Surrogate-model predictions

tetragonal WSi$_2$(001) covered by monoclinic NbAs$_2$(001) was studied in surrogate r2SCAN+rVV10, where its work of interfacial separation equals 3.52 J m-2.

cubic Mg$_2$Si(110) covered by cubic TiRe(100) was studied in surrogate r2SCAN+rVV10 (remark: this method failed a lab check: work of separation), where its work of interfacial separation equals 3.08 J m-2.